Machine-learning estimates (not simulated directly).

Calculations on Nb₆V₃B₃Mo₂₄Os₂ (P1) with ML-r2SCAN yield an interband ε2 (1.25 eV) of 48.8.

Calculations on MgNiTi₄ (I422) with ML-r2SCAN yield a rms Fermi velocity of 1.73 ×10⁵ m/s.

With ML-r2SCAN+D4, we obtain for ZnAsTeO₅F (P2₁) a density of 5.08 g/cm³.

Calculations on PtBi₄Zr₃O₁₄ (P-1) with ML-r2SCAN yield a highest polar longitudinal frequency of 734 cm-1.

With ML-r2SCAN+rVV10, we obtain for Pd₃HgTe₄ (C2/m) a daylight through a 10 nm film of 28.2 %.

Calculations on Sc₃Pd₂Ba (P6/mmm) with ML-r2SCAN yield a rms Fermi velocity of 2.92 ×10⁵ m/s.

Calculations on C₃H₈Cl₂O₆Ca (P2₁2₁2₁) with ML-r2SCAN+rVV10 yield a distance to the next conduction band of 0.00 eV.

Calculations on TiEu₃F₂ (I4/mmm) with ML-r2SCAN+rVV10 yield an interband ε2 (1 eV) of 16.8.

With ML-r2SCAN+rVV10, we obtain for Al2Se2Te (I41md) (at 300 K) a median free path (heat carriers) of 96 nm.

Calculations on Cd₁₁WAs₂₄ (C222) with ML-r2SCAN+rVV10 yield a highest plasma frequency of 1.17 eV.

Calculations on Ra2Cu(PO4)2 (C2/m) with ML-r2SCAN shifted to the HSE06 gap yield an efficiency of an ideal solar cell 0.5 μm thick by direct absorption of 0.1 %.

Calculations on MoAg2 (I41/amd) with ML-r2SCAN yield a cohesive energy of 3.56 eV/atom.